About these data: all values are estimated by a machine-learned model of the named method and are neither calculated nor measured. Some random noise has been added.

Applied to the nearest-neighbour pair of one Sc atom in an interstitial position and an interstitial F atom in α-Al2O3, ML-HSE06 gives the pair binding energy (energy of the isolated neutral defects minus that of the neutral pair) as 6.7 eV.
The association energy (energy released on pairing, with all species neutral) that ML-HSE06 assigns to a defect pair in 4H-SiC with Zr occupying one Si site next to one Nb atom in an interstitial position is 0.9 eV.
The ML-HSE06 result for the binding energy (cost of moving the two defects far apart, all species neutral) of Al on the Cu sublattice paired with the Mg-on-Cu substitution at nearest-neighbour distance in cuprite Cu2O is 0.9 eV.
Modelling the Y-on-W substitution directly beside Sb at a site normally held by S in bulk 2H-WS2 with ML-HSE06, one finds that the defect binding energy (pair and separate parts all uncharged, positive means bound) is -0.18 eV.
The ML-HSE06 functional places the pair binding energy for the Nb_i defect as a nearest neighbour of N substituting for F in CaF2 (Fm-3m) (remark: all defects neutral) at about 8.2 eV.
Our ML-HSE06 estimate of the pair binding energy for the 1NN complex of a single Te vacancy with the S adatom in monolayer MoTe2 (remark: all defects neutral) is 3.9 eV.
If ML-HSE06 is used for a pair of adjacent defects in ZnO comprising an interstitial Sc atom and Br at a site normally held by O, the resulting binding energy (energy released when two neutral defects form a neutral pair) is -1.1 eV.
For litharge-type SnO with Si occupying one O site sitting right next to interstitial Co, ML-HSE06 gives the pair dissociation energy (energy needed to split the neutral pair into isolated neutral defects) as 1.4 eV.
[ML-HSE06] The neutral complex binding energy for a single Sc interstitial and one F atom in place of a host N atom side by side in cubic BN is about 3.00 eV.
The short answer is that the ML-HSE06 pair binding energy (neutral charge states, negative if unbound) for the nearest-neighbour pair of Ca occupying one W site and an interstitial O atom in bulk 2H-WS2 is about 0.9 eV.
